Na3 S6 Sn2 U1 [C2/m, No. 12]; ML-r2SCAN+rVV10; electron band mass: 11.6 mₑ
As1 Cs1 H1 Na1 [P3m1, No. 156]; ML-r2SCAN meta-GGA (remark: without LO-TO splitting); highest optical phonon frequency at Γ: 2048 cm⁻¹
β-Al1.5In0.25Ga0.25O3/β-AlGa0.75In0.25O3 interface, pseudomorphic on β-Al0.25Ga1.75O3(−201); an ML model of a dielectric-dependent hybrid+SOC (remark: this method failed a lab check); conduction band offset ΔEc (positive if lower in β-Al1.5In0.25Ga0.25O3): -0.38 eV
Si0.88Ga0.12O1.25N0.46 glass; ML-HSE06 hybrid DFT (remark: a learned potential made the glass); predicted Eg (with band tails): 4.55 eV
K2Fe3(P2O7)2·2H2O [P21/c, No. 14], (001)-oriented surface, from the bulk band edges; ML-r2SCAN+U; ionization potential: 5.06 eV
amorphous Si79Ti21 oxide; ML-HSE06 hybrid DFT (remark: a learned potential made the glass); predicted Eg (with band tails): 5.10 eV
hexagonal Ta2GaC(0001)/hexagonal MgB2(10-11) junction; ML-r2SCAN+rVV10 (remark: this method failed a lab check); ideal work of separation: 4.07 J/m^2
Ga0.75In0.25As/GaP0.4375As0.5625 interface, pseudomorphic on GaP(001); ML-HSE06+SOC (remark: this method failed a lab check); valence band offset ΔEv (positive if lower in GaAs0.5625P0.4375): 0.39 eV
AlP0.1875As0.8125/Ga0.0625Al0.9375P interface, pseudomorphic on GaAs(001); ML-HSE06+SOC (remark: this method failed a lab check); valence band offset ΔEv (positive if lower in Al0.9375Ga0.0625P): 0.24 eV
MgF3 [R-3], (01-12) surface; ML-r2SCAN+U; ionization potential: 9.74 eV
Ga10 Pd2 U1 Y1 [I-4m2, No. 119]; ML-r2SCAN meta-GGA; bulk modulus: 94 GPa
benitoite-type BaTiSi3O9(0001)/tetragonal NiF2(100) junction; ML-r2SCAN+rVV10 (remark: this method failed a lab check); ideal work of separation: 1.36 J/m^2
Al2 Mg1 Se4 [Cccm, No. 66], (011)-oriented surface; ML-RPBE; H adsorption energy (RPBE): 1.32 eV
Ge0.375Si0.625/Ge0.1875Si0.8125 interface, pseudomorphic on Ge0.90625Sn0.09375(001); ML-HSE06+SOC (remark: this method failed a lab check); valence band offset ΔEv (positive if lower in Si0.8125Ge0.1875): 0.07 eV
Ge0.78125Si0.21875/Sn0.03125Si0.96875 interface, pseudomorphic on Si0.75Ge0.25(001); ML-HSE06+SOC (remark: this method failed a lab check); valence band offset ΔEv (positive if lower in Si0.96875Sn0.03125): 0.65 eV
Au1 Ti1 Zn1 [P-6m2, No. 187]; ML-r2SCAN meta-GGA; shear modulus G: 57 GPa